Machine-learning estimates, not calculations

Crystal, Theory, Remark, Work of separation [J/m²]
ScSb(100)/Cu2ZnGeTe4(001) junction, ML-predicted r²SCAN+rVV10, this method failed a lab check: work of separation, 1.16